Estimated by a model fitted to DFT

estimated HSE06 gives a S atom occupying an O site beside C replacing an O atom in quartz-type GeO2 (remark: shallow levels aren't counted) a 0/-2 charge-state transition energy above the VBM of 4.5 eV.
ML-estimated r2SCAN predicts that W on interstitial sites in charge state +3 in bixbyite In2O3 has a migration barrier of 1.75 eV.
ML-predicted HSE06 gives one Mg atom in place of a host Ga atom adjacent to a single Cl interstitial in β-Ga2O3 (remark: shallow levels aren't counted) a ε(+1/0) measured down from the conduction band edge of 3.6 eV.
estimated HSE06 gives interstitial N beside interstitial Cu in diamond cubic Si a defect-pair binding energy for Cu_i(+1) + N_i(-1) → Cu_i–N_i(0) of 1.48 eV.
ML-HSE06 predicts that one Ta atom in place of a host W atom paired with Nb at a site normally held by W at nearest-neighbour distance in 2H-WSe2 has a reaction energy gain for Nb_W(-1) + Ta_W(-1) → Nb_W–Ta_W(-2) of -0.6 eV.
ML-HSE06 gives B on Si's site next to interstitial Be in beta-Si3N4 (remark: shallow levels aren't counted) a distance of the +1/-1 level below the conduction band of 1.55 eV.
estimated HSE06 predicts that the nearest-neighbour configuration of C substituting for Al and Li at a site normally held by Al in sapphire (Al2O3) (remark: shallow levels aren't counted) has a transition level above valence band (-1/-2) of 5.78 eV.
ML-HSE06 gives the first-neighbour pair formed by a single Cu atom replacing Si and Zr substituting for Si in alpha-quartz SiO2 in P3221 an energy lowering upon pairing, Cu_Si(0) + Zr_Si(0) → Cu_Si–Zr_Si(0) of 0.76 eV.